A fitted model's guesses for materials that may not exist (not calculations)

Compound  Symmetry  Theory  Remark  Result
rhombohedral Si2O3  R-3c, #167  ML-r²SCAN  -  mean linear CTE at room temperature 2.6 ppm/°C
LaBO3(100)/CdAs2O6(10-12) interface  -  ML-r2SCAN+rVV10  this method failed a lab check  work of separation 1.30 J m⁻²